C6 Nb5 Tc1(131) slab in #12; an ML model of the study of adsorption in HSE06+D4 (starting from r2SCAN's structures); adsorption energy of O by HSE06+D4 0.08 eV